Machine-learning estimates, not calculations

[ML-estimated r2SCAN+rVV10] cubic BaTe (100) covered by orthorhombic InBr (010): ideal work of separation = 0.37 J/m^2
[ML-estimated r2SCAN+rVV10] Nb (110)/Sr-terminated orthorhombic perovskite-type SrSnO3 (010) (remark: this method failed a lab check: a work of adhesion's change between two substrates): ideal work of separation = 1.39 J/m^2
[ML-estimated r2SCAN+rVV10] orthorhombic AuSn4 (001) covered by hexagonal C (0001): ideal work of separation = 0.35 J/m^2
[ML-estimated r2SCAN+rVV10] orthorhombic PtGe2 (101) covered by tetragonal Nb3B2 (100): ideal work of separation = 3.73 J/m^2